Surrogate-model predictions

Calculations on PdSi(111) covered by Mo(110) with estimated r²SCAN+rVV10 (remark: this method has passed no lab check, and failed one on pairs that react) yield a reversible work per unit area to separate the interface into two free surfaces of 3.96 J/m². Calculations on hexagonal Mg(0001) deposited on β-Ta2N(11-2-1) with estimated r²SCAN+rVV10 yield a work per unit area to separate the interface into two free surfaces of 2.55 J/m². With estimated r²SCAN+rVV10, we obtain for I-42d AgGaS2(101) on P21/c LaVO4(011) a work per unit area to separate the interface into two free surfaces of 0.6 J/m². Calculations on monoclinic CuAl(10-1) deposited on cubic Ir(111) with estimated r²SCAN+rVV10 yield a work per unit area to separate the interface into two free surfaces of 4.57 J/m². Calculations on fcc Al(111) deposited on orthorhombic Ti3B4(001) with estimated r²SCAN+rVV10 yield a work per unit area to separate the interface into two free surfaces of 2.88 J/m². Calculations on hcp Os(0001) deposited on rhombohedral Sr2NI(10-14) with estimated r²SCAN+rVV10 (remark: this method failed a lab check: work of separation) yield a work per unit area to separate the interface into two free surfaces of 0.95 J/m². With estimated r²SCAN+rVV10, we obtain for hexagonal WC(11-20) deposited on rhombohedral Y6WO12(10-11) (remark: this method failed a lab check: work of separation) a work per unit area to separate the interface into two free surfaces of 2.68 J/m². Calculations on Mn5Si3-type Y5Si3(10-10) deposited on B2 YAg(110) with estimated r²SCAN+rVV10 yield a work per unit area to separate the interface into two free surfaces of 2.43 J/m². With estimated r²SCAN+rVV10, we obtain for I4/mcm W5Si3(100) on Fm-3m Pb(100) a work per unit area to separate the interface into two free surfaces of 1.83 J/m². Calculations on δ-NbN(100) deposited on B27-TiB(001) with estimated r²SCAN+rVV10 yield a work per unit area to separate the interface into two free surfaces of 4.91 J/m². Calculations on orthorhombic NiGe(001) deposited on pyrochlore Bi2Ru2O7(100) with estimated r²SCAN+rVV10 yield a work per unit area to separate the interface into two free surfaces of 2.35 J/m². Calculations on P4/mbm Ta3B2(111) on Pnma Co2Si(101) with estimated r²SCAN+rVV10 yield a work per unit area to separate the interface into two free surfaces of 5.44 J/m². With estimated r²SCAN+rVV10, we obtain for rhombohedral B13C2(01-12) deposited on tetragonal TiSb2(101) a work per unit area to separate the interface into two free surfaces of 2.53 J/m². With estimated r²SCAN+rVV10, we obtain for tetragonal Fe2B(101) deposited on tetragonal Mo2B(211) a work per unit area to separate the interface into two free surfaces of 4.64 J/m². With estimated r²SCAN+rVV10, we obtain for orthorhombic CaAg(010) deposited on fcc Al(111) a work per unit area to separate the interface into two free surfaces of 1.47 J/m². Calculations on CsCl-type HoHg(110) deposited on rutile RuO2(110) with estimated r²SCAN+rVV10 yield a work per unit area to separate the interface into two free surfaces of 4.03 J/m². With estimated r²SCAN+rVV10, we obtain for hexagonal Ti2GaC(0001) deposited on cubic ZnSe(110) (remark: this method failed a lab check: work of separation) a work per unit area to separate the interface into two free surfaces of 2.74 J/m². Calculations on R-3m Ti5Al2C3(0001) on P63/mcm Zr5Si3(0001) with estimated r²SCAN+rVV10 yield a work per unit area to separate the interface into two free surfaces of 4.01 J/m². Calculations on cubic ScPt3(110) deposited on cubic BaNbO3(100) with estimated r²SCAN+rVV10 yield a work per unit area to separate the interface into two free surfaces of 2.51 J/m². With estimated r²SCAN+rVV10, we obtain for trigonal Sc2C(0001) deposited on rhombohedral Al2O3(0001) (remark: this method failed a lab check: work of separation) a work per unit area to separate the interface into two free surfaces of 1.91 J/m². Calculations on cubic CoAl(100) deposited on rhombohedral TlBiS2(01-12) with estimated r²SCAN+rVV10 (remark: this method failed a lab check: work of separation) yield a work per unit area to separate the interface into two free surfaces of 2.97 J/m². With estimated r²SCAN+rVV10, we obtain for I41/amd Sn(100) on Fm-3m PbF2(110) (remark: this method failed a lab check: work of separation) a work per unit area to separate the interface into two free surfaces of 0.33 J/m². Calculations on Cmcm CaAg(010) on C2/m CoGe(110) with estimated r²SCAN+rVV10 yield a work per unit area to separate the interface into two free surfaces of 2.1 J/m². Calculations on hexagonal Mo2GaC(0001) deposited on orthorhombic PtSi(011) with estimated r²SCAN+rVV10 yield a work per unit area to separate the interface into two free surfaces of 3.94 J/m².